Estimates, from a fitted model

For each compound: ML-estimated fundamental gap [electronvolts]; ML-estimated θ_D [kelvins]; ML-estimated bulk modulus K [GPa]; ML-estimated Young's modulus [GPa]; ML-estimated heat of formation [eV/atom]
CsLi2H4S2NO8: 6.61 304 24.3 29.3 -1.5
GaWN3: 2.28 365 96 136 -0.32
K2Al3LiO6: 6.69 544 77 105 -3.0
Zn0.99Hg0.01O: 3.06 415 140 115 -1.8
K2RuS3: 1.01 208 24.3 29.1 -0.9
Bi2Cl7Cs: 3.26 140 18.0 21.2 -1.3
Rb3LiPt3S5: 1.65 174 31.1 34.3 -0.9
Cu4Sn2S5: 1.09 255 59 65 -0.39